# Values estimated by a neural network for real and hypothetical materials (not calculations)

We ran ML-r²SCAN+U on SrTiMn2Tl4O12 (P1) and found that its ferromagnetic stabilization energy relative to the lowest competing magnetic order is -4 meV per magnetic atom.

When EuSi2Ge2O8 (R-3) is calculated with ML-r²SCAN, the ferromagnetic stabilization energy relative to the lowest competing magnetic order is 0 meV per magnetic atom.

We ran ML-r²SCAN+U on Sr12Ni23VO36 (Cm, #8) and found that its ferromagnetic stabilization energy relative to the lowest competing magnetic order is -51 meV per magnetic atom.

We ran ML-r²SCAN+U on Cu8W3MoMn4O24 (R-3, #148) and found that its ferromagnetic stabilization energy relative to the lowest competing magnetic order is -17 meV per magnetic atom.